Machine-learning estimates, not calculations

[surrogate HSE06 hybrid DFT] m-ZrO2, Ba-on-Zr substitution adjacent to a Se-on-O substitution (BaZr–SeO): binding energy Eb for Fermi level in the middle of the gap (positive means attraction) = 0.55 eV
[estimated HSE06 hybrid DFT] hexagonal La2O3, Na-on-La substitution adjacent to a Na-on-La substitution (NaLa–NaLa): binding energy Eb for Na(La) (q = -2) + Na(La) (q = 0) → (Na(La)–Na(La)) (q = -2) (positive means attraction) = 0.57 eV
[surrogate HSE06 hybrid DFT] rhombohedral LaAlO3 [R-3c], Re on Al's site next to interstitial C (remark: shallow levels aren't counted): E_CBM - E(4+/6+) = 3.66 eV
[surrogate HSE06 hybrid DFT] 4H-SiC [P63mc, No. 186], B-on-Si substitution adjacent to an O-on-Si substitution (BSi–OSi) (remark: shallow levels aren't counted): acceptor ionization energy (1−/0) = 1.82 eV
[ML-estimated HSE06 hybrid DFT] quartz (SiO2) [P3221, No. 154], Cd-on-Si substitution adjacent to a Nb-on-Si substitution (CdSi–NbSi): binding energy Eb for Cd(Si) (q = -2) + Nb(Si) (q = +1) → (Cd(Si)–Nb(Si)) (q = -1) (positive means attraction) = 2.28 eV
[estimated HSE06 hybrid DFT] ZnGaInO4 [P2/m, No. 10], Cd-on-Ga substitution adjacent to a W-on-In substitution (CdGa–WIn), chemically ordered alloy (remark: shallow levels aren't counted): E(0/1+) - E_VBM = 2.94 eV
[estimated HSE06 hybrid DFT] HfSiO4 [I41/amd, No. 141], Al-on-Si substitution adjacent to Cl in an interstitial position (Al(Si)–Cl(i)): binding energy Eb for neutral pair from neutral constituents (positive means attraction) = 3.66 eV
[ML-HSE06 hybrid DFT] CdTe [F-43m, No. 216], diffusion of Cd-site Si via Cd vacancies, zinc-blende, charge state -2: migration barrier = 1.79 eV
[surrogate HSE06 hybrid DFT] C [Fd-3m], Si on C's site next to interstitial C: binding energy Eb for Si(C) (q = 0) + C(i) (q = 0) → (Si(C)–C(i)) (q = 0) (positive means attraction) = 1.21 eV
[ML-predicted HSE06 hybrid DFT] 2H-MoS2 [P63/mmc], Mg on Mo's site next to interstitial H: binding energy Eb for Mg(Mo) (q = -2) + H(i) (q = +1) → (Mg(Mo)–H(i)) (q = -1) (positive means attraction) = 1.43 eV
[ML-estimated HSE06 hybrid DFT] zincite (ZnO), Al-on-Zn substitution adjacent to a S-on-O substitution (AlZn–SO): binding energy Eb for Al(Zn) (q = +1) + S(O) (q = 0) → (Al(Zn)–S(O)) (q = +1) (positive means attraction) = -0.33 eV
[ML-predicted HSE06 hybrid DFT] wurtzite AlN [P63mc, No. 186], Sc-on-Al substitution adjacent to a Sn-on-Al substitution (ScAl–SnAl): binding energy Eb for Fermi level at the valence band maximum (positive means attraction) = -0.02 eV
[ML-predicted HSE06 hybrid DFT] ZrHfO4 [Pc, No. 7], Hf-on-O antisite adjacent to a Se-on-O substitution (HfO–SeO), chemically ordered alloy (remark: shallow levels aren't counted): acceptor ionization energy (1−/0) = 4.88 eV
[ML-HSE06 hybrid DFT] zinc-blende SiGe [F-43m], Si on Ge's site next to a vacancy of Si, an ordered alloy: binding energy Eb for Si(Ge) (q = 0) + V(Si) (q = -2) → (Si(Ge)–V(Si)) (q = -2) (positive means attraction) = 0.6 eV
[ML-estimated HSE06 hybrid DFT] zinc-blende GaP [F-43m, No. 216], Cu-on-Ga substitution adjacent to a Nb-on-Ga substitution (CuGa–NbGa): binding energy Eb for Cu(Ga) (q = -2) + Nb(Ga) (q = 0) → (Cu(Ga)–Nb(Ga)) (q = -2) (positive means attraction) = 0.11 eV
[estimated HSE06 hybrid DFT] ceria (CeO2) [Fm-3m], interstitial Li next to interstitial vanadium (V, which isn't a vacancy): binding energy Eb for Li(i) (q = +1) + vanadium(i) (q = +3) → (Li(i)–vanadium(i)) (q = +4) (positive means attraction) = -0.03 eV
[ML-estimated HSE06 hybrid DFT] bixbyite In2O3 [Ia-3, No. 206], La-on-In substitution adjacent to Cu in an interstitial position (La(In)–Cu(i)) (remark: shallow levels aren't counted): E(2+/3+) - E_VBM = 0.2 eV
[ML-estimated HSE06 hybrid DFT] zinc-blende GaAs [F-43m, No. 216], Be-on-Ga substitution adjacent to vanadium in an interstitial position: binding energy Eb for Fermi level at the valence band maximum (positive means attraction) = 0.85 eV
[estimated HSE06 hybrid DFT] cubic BAs [F-43m], Be on B's site next to Fe on B's site: binding energy Eb for Fermi level in the middle of the gap (positive means attraction) = 0.05 eV
[ML-estimated HSE06 hybrid DFT] alpha-Al2O3 [R-3c], Ba on Al's site next to Ga on Al's site: binding energy Eb for neutral pair from neutral constituents (positive means attraction) = 0.22 eV
[ML-predicted r2SCAN meta-GGA] YF3 [Pnma, No. 62], migration of the Br interstitial, orthorhombic, charge state -1: migration barrier = 0.79 eV
[ML-predicted HSE06 hybrid DFT] GaSb [F-43m, No. 216], migration of the P interstitial, zinc-blende, charge state 0: migration barrier = 0.56 eV
[estimated r2SCAN meta-GGA] GaInAs2 [P-4m2, No. 115], migration of the Mn interstitial, ordered zinc-blende, charge state 0: migration barrier = 0.35 eV
[estimated HSE06 hybrid DFT] hexagonal BN, P-on-N substitution adjacent to Co in an interstitial position (P(N)–Co(i)): binding energy Eb for P(N) (q = 0) + Co(i) (q = +1) → (P(N)–Co(i)) (q = +1) (positive means attraction) = 0.66 eV